ML estimates for real and hypothetical materials.

| Compound | Symmetry | Method | Bulk modulus K [GPa] |
|---|---|---|---|
| AgGeAsSe3 | F-43m | ML-DFT-r2SCAN | 43 |